A fitted model's guesses for materials that may not exist:

At the ML-r²SCAN level, amorphous Mg84Nb16 oxide (remark: a learned potential made the glass) shows a static dielectric constant of 13.3.
At the ML-r²SCAN level, non-crystalline silicon tantalum oxynitride (Si0.96Ta0.04O0.568N0.968) (remark: a learned potential made the glass) shows a static dielectric constant of 7.36.
At the ML-r²SCAN level, non-crystalline zirconium hafnium strontium oxynitride (Zr0.73Hf0.17Sr0.1O0.834N0.711) (remark: a learned potential made the glass) shows a static dielectric constant of 26.0.
At the ML-r²SCAN level, non-crystalline silicon boron aluminum oxynitride (Si0.82B0.1Al0.08O0.916N0.663) (remark: a learned potential made the glass) shows a static dielectric constant of 5.77.
At the ML-r²SCAN level, non-crystalline Te0.54Ge0.26As0.2 (remark: a learned potential made the glass) shows a static dielectric constant of 22.4.
At the ML-r²SCAN level, non-crystalline HfZrTiOx (Hf:Zr:Ti = 74:21:5) (remark: a learned potential made the glass) shows a static dielectric constant of 20.6.
At the ML-r²SCAN level, non-crystalline Al0.66Ta0.34O1.84 (remark: a learned potential made the glass) shows a static dielectric constant of 11.5.
According to ML-r²SCAN, non-crystalline Se0.56Al0.32Sb0.12 (remark: a learned potential made the glass) has a static dielectric constant of 12.5.
According to ML-r²SCAN, non-crystalline Se0.72Si0.18In0.1 (remark: a learned potential made the glass) has a static dielectric constant of 8.9.
At the ML-r²SCAN level, non-crystalline Zn0.52In0.22Si0.2Ta0.06O1.4 (remark: a learned potential made the glass) shows a static dielectric constant of 12.2.
At the ML-r²SCAN level, non-crystalline silicon lanthanum oxynitride (Si0.5La0.5O0.768N0.654) (remark: a learned potential made the glass) shows a static dielectric constant of 18.2.
At the ML-r²SCAN level, amorphous Ga56P44 oxide (remark: a learned potential made the glass) shows a static dielectric constant of 6.81.
At the ML-r²SCAN level, non-crystalline As0.32P0.31Te0.23Se0.14 (remark: a learned potential made the glass) shows a static dielectric constant of 19.2.
According to ML-r²SCAN, non-crystalline Te0.48Ge0.3Se0.22 (remark: a learned potential made the glass) has a static dielectric constant of 18.8.
According to ML-r²SCAN, non-crystalline silicon aluminum zirconium oxynitride (Si0.42Al0.41Zr0.17O1.052N0.495) (remark: a learned potential made the glass) has a static dielectric constant of 10.0.
According to ML-r²SCAN, non-crystalline W0.72Zr0.28O2.72 (remark: a learned potential made the glass) has a static dielectric constant of 12.0.
At the ML-r²SCAN level, amorphous Te60W21Hf19 oxide (remark: a learned potential made the glass) shows a static dielectric constant of 18.7.
According to ML-r²SCAN, non-crystalline ZrSiTiOx (Zr:Si:Ti = 62:22:16) (remark: a learned potential made the glass) has a static dielectric constant of 17.9.
According to ML-r²SCAN, amorphous Ni54Hf21Al20Nb5 oxide (remark: a learned potential made the glass) has a static dielectric constant of 14.2.
According to ML-r²SCAN, non-crystalline magnesium zinc oxynitride (Mg0.55Zn0.45O0.49N0.34) (remark: a learned potential made the glass) has a static dielectric constant of 12.1.
At the ML-r²SCAN level, amorphous Nb67Y13Hf12Zr8 oxide (remark: a learned potential made the glass) shows a static dielectric constant of 21.9.
According to ML-r²SCAN, non-crystalline In0.44Mg0.33Sn0.18Si0.05O1.45 (remark: a learned potential made the glass) has a static dielectric constant of 13.7.
At the ML-r²SCAN level, non-crystalline Si0.63W0.3Mg0.07O2.23 (remark: a learned potential made the glass) shows a static dielectric constant of 5.60.
According to ML-r²SCAN, amorphous Si92Hf8 oxide (remark: a learned potential made the glass) has a static dielectric constant of 4.31.
At the ML-r²SCAN level, non-crystalline Al0.57Hf0.33Te0.1O1.72 (remark: a learned potential made the glass) shows a static dielectric constant of 12.9.
At the ML-r²SCAN level, amorphous Si83Cu17 oxynitride with 14% N (remark: a learned potential made the glass) shows a static dielectric constant of 5.16.
According to ML-r²SCAN, non-crystalline Si0.47Al0.39Hf0.14O1.8 (remark: a learned potential made the glass) has a static dielectric constant of 6.73.
At the ML-r²SCAN level, non-crystalline Zr0.6La0.34Sr0.06O1.77 (remark: a learned potential made the glass) shows a static dielectric constant of 23.6.
At the ML-r²SCAN level, non-crystalline Ga0.61Si0.39O1.7 (remark: a learned potential made the glass) shows a static dielectric constant of 7.6.
At the ML-r²SCAN level, amorphous La oxynitride with 8% N (remark: a learned potential made the glass) shows a static dielectric constant of 27.0.
According to ML-r²SCAN, amorphous In74Zn18W8 oxide (remark: a learned potential made the glass) has a static dielectric constant of 17.0.
According to ML-r²SCAN, amorphous Al63Ge23B14 oxide (remark: a learned potential made the glass) has a static dielectric constant of 8.0.